ML-r²SCAN+rVV10 predicts that the (10-14) facet of rhombohedral BiGdS3 (R3c) has an E_vac − E_VBM of 5.54 eV.
ML-r²SCAN+rVV10 gives a film of Im-3m Cr(100) on C2/m BaBiO3(111) (remark: this method failed a lab check) a W_sep of 3.17 J m⁻².
ML-r²SCAN gives the (131) facet of orthorhombic Ni3Zn2AlLa3Ba2 (Cmcm) a specific surface energy of 0.70 J m⁻².
ML-r²SCAN gives tetragonal Ca4GeTe4W6S6 (P-42m) an E_form of -0.98 eV/atom.